Crystal; Space group; System; Functional; Work function [eV]
Y5Co2Rh; I4/mcm; (001) facet; ML-r2SCAN; 3.28